# Approximate values from a learned model (not calculations)

crystal, theory, remark, hole barrier from the first layer into the second [eV]
"AlxGa1−xSb (x = 0.9375)/In0.5625Ga0.4375P0.375Sb0.625 heterojunction, (110) orientation, at the in-plane lattice constant of InAs", ML-HSE06 with spin–orbit coupling, this method failed a lab check, -0.12